Wherever a method is named below, the value is a machine-learned estimate of what it would give, not a calculation or measurement. Some random noise has been added.

For the binding energy E_b (positive if bound) for neutral defects of Co on Si's site next to F on Si's site in diamond cubic Si (Fd-3m), ML-hybrid DFT (HSE06) yields about 2.2 eV.
For H_Ge-Sb_Ge in Ge, we find the ML-hybrid DFT (HSE06) complex binding energy for neutral pair from neutral constituents (energy cost of separating the pair) to be about 1.67 eV.
When interstitial C next to interstitial Ni in diamond-cubic Ge (Fd-3m) is treated with ML-hybrid DFT (HSE06), the binding energy (positive if they attract) (between neutral defects) is about 2.1 eV.
The ML-DFT (r2SCAN) result for the interfacial work of separation of SiO<sub>2</sub>(111) (α-cristobalite type) covered first with 8.6 atoms of chlorine per square nanometre and then with CuPd(110) (remark: not checked against measurements) is 0.4 J/m2.
Note that the ML-DFT (r2SCAN) interfacial dopant segregation energy for the a-Al<sub>0.5</sub>Ca<sub>0.5</sub>O<sub>0.91</sub>N<sub>0.23</sub>/Si<sub>3</sub>Ge(001) heterointerface hosting the Co_i defect (remark: an idealized interface; a learned potential made the glass) is -0.7 eV.
For a defect pair in monolayer MoTe<sub>2</sub> with an added niobium atom on top of the layer next to the Ca_Te substitutional defect, we find the ML-hybrid DFT (HSE06) pair binding energy (energy of the isolated neutral defects minus that of the neutral pair) to be about 0.9 eV.
ML-hybrid DFT (HSE06) predicts the Eb (positive = bound) for neutral defects for Cl on Se's site next to P on W's site in 2H-WSe2 (P63/mmc) to be 2.2 eV.
For the binding energy (positive if they attract) (between neutral defects) of a complex of a substitutional Zr impurity at the Mg site and a substitutional Sr impurity at the Mg site in cubic MgO (Fm3̄m), ML-hybrid DFT (HSE06) yields about 1.0 eV.
We consider the tin-on-Si substitution at the boundary between Si(110) and a film of Au (remark: an idealized interface), for which the ML-DFT (r2SCAN) best-site segregation energy (interface minus semiconductor interior) is -0.5 eV.
With the ML-hybrid DFT (HSE06) functional, the binding energy Eb for neutral defects (> 0 is attractive) for the Cr_{Zn}-Pd_{Zn} complex in zinc-blende ZnSe (F-43m) works out to about 1.5 eV.
In the case of the Cr(110)/X2 oxyorthosilicate-type Y<sub>2</sub>SiO<sub>5</sub>(001) interface with an amount of zirconium equivalent to 0.21 ML (remark: this method failed a lab check: a work of adhesion's change between two substrates), the relaxed separation work (lower of the values for leaving the impurity on the film or on the substrate) from ML-r2SCAN+rVV10 is 2.16 J/m2.
Q: What is the ML-DFT (r2SCAN) best-site segregation energy for the P_Si substitutional defect at an interface site in the NiSb/Si(001) stack (remark: an idealized interface)? A: about -1.0 eV.
The binding energy (positive if they attract) (between neutral defects) obtained with ML-hybrid DFT (HSE06) for the In–H complex (In_Cu–H_O) in cuprite (red copper oxide) is 1.58 eV.
[ML-hybrid DFT (HSE06)] The binding energy Eb for neutral defects (positive means attraction) for Te on O's site next to W on Sc's site in cubic Sc2O3 (Ia-3) is 0.72 eV.
For the cobalt adatom next to an adsorbed hafnium atom in monolayer MoTe<sub>2</sub>, the binding energy (drop in energy from two distant neutral defects to one neutral pair) at the ML-hybrid DFT (HSE06) level of theory is about -0.4 eV.
According to ML-DFT (r2SCAN), the interfacial segregation energy for a single carbon interstitial at the interface of Si(111) with an overlayer of Ni<sub>3</sub>Ge (remark: an idealized interface) equals -1.7 eV.
